Approximate values from a learned model for materials that may not exist (not calculations)

Calculations on Zr2CoIrAs2 (Pm) (at 300 K) with ML-DFT-r2SCAN yield a lattice thermal conductivity without isotope scattering of 12 W m-1 K-1. Calculations on TlCuPSe3 (P21/c) (at 300 K) with ML-r²SCAN+rVV10 yield a lattice thermal conductivity without isotope scattering of 0.3 W m-1 K-1. Calculations on ZnIrSbS2 (Pca21) (temperature: 300) with ML-r²SCAN+rVV10 yield an average lattice thermal conductivity κL at room temperature without isotope scattering (Boltzmann transport equation, r2SCAN) of 16 W m-1 K-1. With ML-DFT-r2SCAN, we obtain for YSnVO6 (P42nm) (at 300 K) a lattice thermal conductivity without isotope scattering of 3 W m-1 K-1. Calculations on Cu3Ga3Nb2Se8 (R3m) (temperature: 300) with ML-DFT-r2SCAN yield an average lattice thermal conductivity κL at room temperature without isotope scattering (Boltzmann transport equation, r2SCAN) of 2.4 W m-1 K-1. With ML-r²SCAN+rVV10, we obtain for potassium thallium sulfide (KTl7S20) (P21) an average lattice thermal conductivity κL at room temperature without isotope scattering (Boltzmann transport equation, r2SCAN) of 0.31 W m-1 K-1. With ML-DFT-r2SCAN, we obtain for titanium iron silicide (TiFe4Si3) (P4/mmm) (temperature: 300) an average lattice thermal conductivity κL at room temperature without isotope scattering (Boltzmann transport equation, r2SCAN) of 52 W m-1 K-1. With ML-DFT-r2SCAN, we obtain for Ni2MgSiSe4 (Pmn21) an average lattice thermal conductivity κL at room temperature without isotope scattering (Boltzmann transport equation, r2SCAN) of 2.9 W m-1 K-1. Calculations on magnesium niobium nitride (Mg2NbN3) (Cmc21) with ML-DFT-r2SCAN yield an average lattice thermal conductivity κL at room temperature without isotope scattering (Boltzmann transport equation, r2SCAN) of 35 W m-1 K-1. With ML-r²SCAN+U+rVV10, we obtain for strontium yttrium chromium fluoride (Sr2YCr3F15) (P21/c) (at a temperature of 300 K) a lattice thermal conductivity without isotope scattering of 1.3 W m-1 K-1. Calculations on strontium nickel fluoride (SrNiF6) (P42/mcm) (at a temperature of 300 K) with ML-DFT-r2SCAN yield a lattice thermal conductivity without isotope scattering of 1.4 W m-1 K-1. With ML-DFT-r2SCAN, we obtain for TiTaFeCoAs2 (Pmm2) (at 300 K) a lattice thermal conductivity without isotope scattering of 22 W m-1 K-1. With ML-DFT-r2SCAN, we obtain for K7LaIrTa7O24 (R3m) an average lattice thermal conductivity κL at room temperature without isotope scattering (Boltzmann transport equation, r2SCAN) of 4 W m-1 K-1. Calculations on magnesium tin nitride (Mg4SnN4) (P-421m) (at a temperature of 300 K) with ML-DFT-r2SCAN yield a lattice thermal conductivity without isotope scattering of 11 W m-1 K-1. With ML-DFT-r2SCAN, we obtain for lutetium yttrium oxide (Lu11Y5O24) (R-3c) (temperature: 300) an average lattice thermal conductivity κL at room temperature without isotope scattering (Boltzmann transport equation, r2SCAN) of 7 W m-1 K-1. Calculations on BaZr5Nb2Si2O20 (R-3) (temperature: 300) with ML-DFT-r2SCAN yield an average lattice thermal conductivity κL at room temperature without isotope scattering (Boltzmann transport equation, r2SCAN) of 2.7 W m-1 K-1.